# A fitted model's guesses (not calculations)

| crystal | space group | case | functional | remark | VBM depth below vacuum [eV] |
|---|---|---|---|---|---|
| MgSbO2Cl (001) surface | P2_1/m | from the bulk band edges | ML-hybrid DFT (HSE06) | - | 7.0 |
| CuTaCl6 (111) surface | Fm-3m | from the bulk band edges | ML-DFT (r2SCAN) | - | 6.0 |
| MgSiP2 (110) surface | I-42d | from the bulk band edges | ML-DFT (r2SCAN) | - | 5.6 |
| Si3O4 | P42/mbc | (001) surface, from the bulk band edges | ML-DFT (r2SCAN) | - | 6.0 |
| SrMgVF6 (10-1) surface | C2/c | from the bulk band edges | ML-hybrid DFT (HSE06) | - | 4.7 |
| K3Er(PO4)2 | P21/m | (001) surface, from the bulk band edges | ML-hybrid DFT (HSE06) | 4f levels left out | 5.9 |
| BaSrIn2Se5 | I4/mcm | (112) surface, from the bulk band edges | ML-hybrid DFT (HSE06) | - | 5.8 |
| CoSO4 (010) surface | Pnma | from the bulk band edges | ML-hybrid DFT (HSE06) | - | 8.8 |